Machine-learning estimates, not calculations

K (110) [Im3̄m] with a Pt₂Ge (101̄0) [P6̄2m] overlayer
functional: estimated r2SCAN+rVV10
work of interfacial separation: 1.39 J/m²

R-3m PdCoO2(0001) on Pm-3m YZn(111)
functional: estimated r2SCAN+rVV10
work of interfacial separation: 4.95 J/m²

P63/mmc NiAs(10-10) on Fm-3m VH2(111)
functional: estimated r2SCAN+rVV10
work of interfacial separation: 1.48 J/m²

CaMg₂Sb₂ (0001) [P3̄m1] with a PrMg₂ (111) [Fd3̄m] overlayer
functional: estimated r2SCAN+rVV10
remark: this method failed a lab check: work of separation
work of interfacial separation: 1.24 J/m²

KHoS₂ (101̄4) [R3̄m] with a Ni₃P (110) [I4̄] overlayer
functional: estimated r2SCAN+rVV10
remark: this method failed a lab check: work of separation
work of interfacial separation: 1.08 J/m²

BaTiO₃ (100) [P4mm] with a ThNiSn (100) [F4̄3m] overlayer
functional: estimated r2SCAN+rVV10
work of interfacial separation: 1.78 J/m²

KLaO₂ (0001) [R3̄m] with an YVO₄ (100) [I4₁/amd] overlayer
functional: estimated r2SCAN+rVV10
work of interfacial separation: 0.53 J/m²

Mg (101̄1) [P6₃/mmc] with an Ir₃Si₄ (100) [Pnma] overlayer
functional: estimated r2SCAN+rVV10
work of interfacial separation: 2.54 J/m²

Ta (111) [Im3̄m] with an Ir₄Si₅ (001) [P2₁/m] overlayer
functional: estimated r2SCAN+rVV10
work of interfacial separation: 4.59 J/m²

P4/mmm MnGa(001) on Pm-3m VTc(110)
functional: estimated r2SCAN+rVV10
work of interfacial separation: 4.55 J/m²

Pd (100) [Fm3̄m] with a Co (101̄0) [P6₃/mmc] overlayer
functional: estimated r2SCAN+rVV10
work of interfacial separation: 3.55 J/m²

Fm-3m LiF(100) on F-43m InAs(100)
functional: estimated r2SCAN+rVV10
work of interfacial separation: 0.29 J/m²

MnSb (101̄0) [P6₃/mmc] with a TiB₂ (101̄2) [P6/mmm] overlayer
functional: estimated r2SCAN+rVV10
work of interfacial separation: 2.32 J/m²

I4/mcm Mo2B(001) on P63/mmc Zr3Al3C5(0001)
functional: estimated r2SCAN+rVV10
work of interfacial separation: 3.43 J/m²

Ag₂BaS₂ (0001) [P3̄m1] with a Ti₂GaN (0001) [P6₃/mmc] overlayer
functional: estimated r2SCAN+rVV10
remark: this method failed a lab check: work of separation
work of interfacial separation: 2.29 J/m²

P6/mmm HfB2(0001) on Fd-3m HfMo2(111)
functional: estimated r2SCAN+rVV10
work of interfacial separation: 7.81 J/m²

FeGa₃ (101) [P4₂/mnm] with a GaSb (110) [F4̄3m] overlayer
functional: estimated r2SCAN+rVV10
work of interfacial separation: 1.73 J/m²

Ta₄N₅ (001) [I4/m] with a Fe₂B (001) [I4/mcm] overlayer
functional: estimated r2SCAN+rVV10
work of interfacial separation: 2.73 J/m²

Cs₂P₃ (100) [Fmmm] with a Co (100) [Fm3̄m] overlayer
functional: estimated r2SCAN+rVV10
remark: this method failed a lab check: work of separation
work of interfacial separation: 1.22 J/m²

Fm-3m Ir2P(110) on Pnma Sb2Se3(101)
functional: estimated r2SCAN+rVV10
remark: this method failed a lab check: work of separation
work of interfacial separation: 1.51 J/m²

R-3c Ni3C(01-12) on P-3m1 MgAl2C2(10-11)
functional: estimated r2SCAN+rVV10
remark: this method failed a lab check: work of separation
work of interfacial separation: 3.27 J/m²

K (110) [Im3̄m] with a Sb (0001) [R3̄m] overlayer
functional: estimated r2SCAN+rVV10
work of interfacial separation: 0.68 J/m²

ScAlO₃ (001) [Pnma] with an YbHg (110) [Pm3̄m] overlayer
functional: estimated r2SCAN+rVV10
remark: this method failed a lab check: work of separation
work of interfacial separation: 1.68 J/m²

MnAl (001) [P4/mmm] with a Pt₃Si (110) [C2/m] overlayer
functional: estimated r2SCAN+rVV10
work of interfacial separation: 4.15 J/m²